Estimates for ideal, clean interfaces

Crystal; Theory; Remark; Result
Al-terminated AlB₂(0001) (aluminium diboride type)–TiAl(101) interface; ML-r2SCAN+rVV10; this method has passed no lab check, and failed one on pairs that react; reversible work per unit area to separate the interface into two free surfaces 3.15 J/m²
F-43m ZnS(100) on Fm-3m CeO2(110); ML-r2SCAN+rVV10; -; work per unit area to separate the interface into two free surfaces 1.01 J/m²
YSi(010)/FeGa₃(111) junction; ML-r2SCAN+rVV10; this method failed a lab check: work of separation; work per unit area to separate the interface into two free surfaces 2.15 J/m²
MoN(112̄0)/CaPtF₆(011̄2) junction; ML-r2SCAN+rVV10; this method failed a lab check: work of separation; work per unit area to separate the interface into two free surfaces 2.35 J/m²
Bi₂Ru₂O₇(111)/Cs₂GeF₆(111) junction; ML-r2SCAN+rVV10; this method failed a lab check: work of separation; work per unit area to separate the interface into two free surfaces 0.33 J/m²
NdSF(001)/RbBr(100) junction; ML-r2SCAN+rVV10; -; work per unit area to separate the interface into two free surfaces 0.22 J/m²
NbC(100)/YAg(100) junction; ML-r2SCAN+rVV10; -; work per unit area to separate the interface into two free surfaces 2.84 J/m²
Pm-3m YPd3(100) on Pnma Cr3C2(100); ML-r2SCAN+rVV10; -; work per unit area to separate the interface into two free surfaces 3.86 J/m²
BaAg₂(011)/Re(101̄0) junction; ML-r2SCAN+rVV10; -; work per unit area to separate the interface into two free surfaces 2.36 J/m²
TiSi₂(001) [Fddd]/CuAu(001) junction; ML-r2SCAN+rVV10; -; work per unit area to separate the interface into two free surfaces 3.44 J/m²
Ni₃C(011̄2)/Ti₂O₃(0001) junction; ML-r2SCAN+rVV10; -; work per unit area to separate the interface into two free surfaces 3.24 J/m²
Zn(0001)/AgAlSe₂(101) junction; ML-r2SCAN+rVV10; this method failed a lab check: work of separation; work per unit area to separate the interface into two free surfaces 0.73 J/m²
LaPt₂(111)/Cu₃Au(111) junction; ML-r2SCAN+rVV10; -; work per unit area to separate the interface into two free surfaces 2.97 J/m²
Pm-3m Ni3Si(100) on P4/nmm NdOCl(001); ML-r2SCAN+rVV10; this method failed a lab check: work of separation; work per unit area to separate the interface into two free surfaces 0.77 J/m²
Cu₃Al(100)/Ti₂AlC(0001) junction; ML-r2SCAN+rVV10; -; work per unit area to separate the interface into two free surfaces 4.13 J/m²
YB₂(101̄1)/bcc W(110) junction; ML-r2SCAN+rVV10; -; work per unit area to separate the interface into two free surfaces 3.88 J/m²
Mg₂GeO₄(111)/FeAs₂(001) junction; ML-r2SCAN+rVV10; -; work per unit area to separate the interface into two free surfaces 1.86 J/m²
FeAl₆(111)/TiTe₂(0001) junction; ML-r2SCAN+rVV10; -; work per unit area to separate the interface into two free surfaces 0.74 J/m²
Pm-3m TiRu(110) on P63/mmc NiSb(10-10); ML-r2SCAN+rVV10; -; work per unit area to separate the interface into two free surfaces 2.56 J/m²
Ar(110)/CuGaS₂(110) junction; ML-r2SCAN+rVV10; -; work per unit area to separate the interface into two free surfaces 0.15 J/m²
Nb₃Au(110)/FeNi(100) junction; ML-r2SCAN+rVV10; -; work per unit area to separate the interface into two free surfaces 4.94 J/m²
TiSi(210)/MgCN₂(011̄2) junction; ML-r2SCAN+rVV10; this method failed a lab check: work of separation; work per unit area to separate the interface into two free surfaces 0.5 J/m²
R-3m Sb(0001) on Immm V3B4(001); ML-r2SCAN+rVV10; -; work per unit area to separate the interface into two free surfaces 2.24 J/m²
Cr₃Si(110)/BiO₂(100) junction; ML-r2SCAN+rVV10; this method failed a lab check: work of separation; work per unit area to separate the interface into two free surfaces 3.65 J/m²